Estimates for ideal, clean interfaces

| Compound | Functional | Remark | Result |
|---|---|---|---|
| Fm-3m ScSe(100) on P63/mmc NiAs(10-10) | ML-predicted r2SCAN+rVV10 | - | interface separation energy 1.58 J m⁻² |
| tetragonal W2B(101) on an orthorhombic TlF(100) substrate | ML-predicted r2SCAN+rVV10 | this method failed a lab check: work of separation | interface separation energy 0.95 J m⁻² |
| fcc Th(100) on a tetragonal PaAs2(001) substrate | ML-predicted r2SCAN+rVV10 | - | interface separation energy 2.05 J m⁻² |
| R-3m RbYS2(11-20) on P63/m AcCl3(10-10) | ML-predicted r2SCAN+rVV10 | - | interface separation energy 0.47 J m⁻² |
| tetragonal Pd4S(110) on a WC-type MoP(10-11) substrate | ML-predicted r2SCAN+rVV10 | - | interface separation energy 3.45 J m⁻² |
| rhombohedral PrAlO3(10-14) on a cubic Si(110) substrate | ML-predicted r2SCAN+rVV10 | - | interface separation energy 1.67 J m⁻² |
| hexagonal Re(0001) on a cubic K2PtCl6(100) substrate | ML-predicted r2SCAN+rVV10 | this method failed a lab check: work of separation | interface separation energy 0.47 J m⁻² |
| Cu(111)/bixbyite-type In2O3(110) | ML-predicted r2SCAN+rVV10 | this method failed a lab check: a work of adhesion's change between two substrates | work of interfacial separation per unit area 1.68 J m⁻² |
| tetragonal Nb5Si3(100) on a cubic YZn(100) substrate | ML-predicted r2SCAN+rVV10 | - | interface separation energy 3.21 J m⁻² |
| bcc Nb(110) on a cubic TiPtGe(110) substrate | ML-predicted r2SCAN+rVV10 | this method failed a lab check: work of separation | interface separation energy 3.91 J m⁻² |
| bcc W(110) on a β-WP2(010) substrate | ML-predicted r2SCAN+rVV10 | - | interface separation energy 3.3 J m⁻² |
| Fm-3m Co2FeAl(100) on P42/nmc ZrO2(001) | ML-predicted r2SCAN+rVV10 | this method failed a lab check: work of separation | interface separation energy 1.8 J m⁻² |
| tetragonal CoPt(100) on a tetragonal Pd4Se(100) substrate | ML-predicted r2SCAN+rVV10 | - | interface separation energy 3.61 J m⁻² |
| orthorhombic Cu2GeTe3(010) on a cubic GaSb(100) substrate | ML-predicted r2SCAN+rVV10 | this method failed a lab check: work of separation | interface separation energy 0.97 J m⁻² |
| fcc Al(100) on an orthorhombic InS(010) substrate | ML-predicted r2SCAN+rVV10 | this method failed a lab check: work of separation | interface separation energy 1.12 J m⁻² |
| Ce(111)/YVO4(110) | ML-predicted r2SCAN+rVV10 | this method failed a lab check: a work of adhesion's change between two substrates | work of interfacial separation per unit area 1.92 J m⁻² |